Machine-learning estimates for real and hypothetical materials.

ML-r2SCAN+rVV10 shifted to the HSE06 gap run on C₆H₁₄N₄O₄S (space group P2₁/m, no. 11) finished: threshold energy for direct absorption of 1 per micrometer = 5.1 eV
ML-r2SCAN+rVV10 shifted to the HSE06 gap run on C₂₂H₂₄F₂O₁₈ (space group P-1, no. 2) finished: threshold energy for direct absorption of 1 per micrometer = 4.6 eV
ML-r2SCAN+rVV10 shifted to the HSE06 gap run on C₇H₇ClCuNO (space group P2₁/c, no. 14) finished: threshold energy for direct absorption of 1 per micrometer = 2.5 eV
ML-r2SCAN shifted to the HSE06 gap run on HfAuIn (space group F-43m, no. 216) finished: threshold energy for direct absorption of 1 per micrometer = 1.3 eV
ML-r2SCAN shifted to the HSE06 gap run on K₂RaTa₂O₇ (space group I4/mmm, no. 139) finished: threshold energy for direct absorption of 1 per micrometer = 4.6 eV
ML-r2SCAN shifted to the HSE06 gap run on Cs₄K₃RbW₂O₈ (space group P-1, no. 2) finished: threshold energy for direct absorption of 1 per micrometer = 1.8 eV
ML-r2SCAN+rVV10 shifted to the HSE06 gap run on RbAsI4 (space group R3c) finished: threshold energy for direct absorption of 1 per micrometer = 2.3 eV
ML-r2SCAN shifted to the HSE06 gap run on Sr₃P₃H₂C (space group P1, no. 1) finished: threshold energy for direct absorption of 1 per micrometer = 1.8 eV